Estimated by a model fitted to DFT

| Crystal | Theory | Remark | Work of interfacial separation [J/m²] |
|---|---|---|---|
| Fd-3m LaMg2(111) on Cmc21 Si2N2O(100) | surrogate r²SCAN+rVV10 | this method failed a lab check: work of separation | 3.69 |
| Pm-3m YbIn(110) on P-62m NaO(10-10) | surrogate r²SCAN+rVV10 | this method failed a lab check: work of separation | 1.45 |
| P4/mbm Mo3B2(100) on Pm-3m NdZn(111) | surrogate r²SCAN+rVV10 | - | 3.56 |
| cubic LaCd(110) deposited on trigonal Er2O2Se(0001) | surrogate r²SCAN+rVV10 | this method failed a lab check: work of separation | 1.54 |
| P63/mmc La(0001) on P42/nmc ZrO2(101) | surrogate r²SCAN+rVV10 | this method failed a lab check: work of separation | 1.75 |
| orthorhombic perovskite NaMgF3(010) deposited on tetragonal Si3Ge(110) [diamond structure (100)] | surrogate r²SCAN+rVV10 | - | 0.66 |
| Pnma Ir3Si4(100) on Pnma SrH2(100) | surrogate r²SCAN+rVV10 | this method failed a lab check: work of separation | 1.76 |
| P63/mmc Dy(0001) on R-3m HgIn(10-14) | surrogate r²SCAN+rVV10 | - | 2.35 |
| P6/mmm ThNi2(0001) on P63/mmc Ta2GaC(0001) | surrogate r²SCAN+rVV10 | - | 5.21 |
| P-6m2 NbN(10-11) on P63/mmc NiSb(10-10) | surrogate r²SCAN+rVV10 | - | 2.47 |
| I4/mmm Bi2O2Te(101) on P2/c GdTaO4(010) | surrogate r²SCAN+rVV10 | - | 0.43 |
| Pm-3m TaIr3(110) on Pm-3m ScAl3(111) | surrogate r²SCAN+rVV10 | - | 4.77 |
| P4/mmm PdHg(110) on Fm-3m Ca(100) | surrogate r²SCAN+rVV10 | - | 1.91 |
| P63/mmc Dy(0001) on R-3m KSmS2(10-14) | surrogate r²SCAN+rVV10 | this method failed a lab check: work of separation | 1.24 |
| cubic Co2MnSi(110) deposited on cubic CoAl(110) | surrogate r²SCAN+rVV10 | - | 5.08 |
| P4/mmm FeNi(101) on I41/amd Sn(110) | surrogate r²SCAN+rVV10 | - | 2.44 |
| Fm-3m NbC(100) on Pm-3m TmMg(110) | surrogate r²SCAN+rVV10 | - | 2.68 |
| δ-Ni2Si(100) deposited on hexagonal PrBr3(10-11) | surrogate r²SCAN+rVV10 | this method failed a lab check: work of separation | 0.74 |
| tetragonal Fe2B(001) deposited on cubic Mo3Ge(110) | surrogate r²SCAN+rVV10 | - | 4.85 |
| I-42d CuGaSe2(110) on Pnma CaTiO3(001) | surrogate r²SCAN+rVV10 | - | 0.98 |
| cubic SrTl(100) deposited on rhombohedral CuGaO2(01-12) | surrogate r²SCAN+rVV10 | this method failed a lab check: work of separation | 1.23 |
| orthorhombic GeSe(100) deposited on rock-salt CdO(100) | surrogate r²SCAN+rVV10 | - | 0.64 |
| cubic Nb3Ge(110) deposited on orthorhombic Sr2SnS4(100) | surrogate r²SCAN+rVV10 | this method failed a lab check: work of separation | 2.57 |
| cubic HfRu(111) deposited on rhombohedral Ni3C(01-12) | surrogate r²SCAN+rVV10 | - | 4.74 |